Estimated by a model fitted to DFT

Compound, Theory, Remark, Work of separation [J/m²]
film of hexagonal Nd(0001) on tetragonal Sr4As2O(001), ML-estimated r2SCAN+rVV10, this method failed a lab check: work of separation, 0.84
film of cubic Ti3AlN(100) on tetragonal MgSb2O6(100), ML-estimated r2SCAN+rVV10, this method failed a lab check: work of separation, 4.26